At the ML-DFT-r2SCAN level, a stack with a mixed oxide of gadolinium (75%) and vanadium (25%) between amorphous SiO2 and amorphous HfO2 (remark: a learned potential made the glass; this method failed a lab check; the HfO2 is largely crystalline) shows a ΔV_T of -0.34 V.

According to ML-r²SCAN+rVV10, amorphous Ge14Se62S17Te7 (remark: a learned potential made the glass) has a Young modulus of 13 GPa.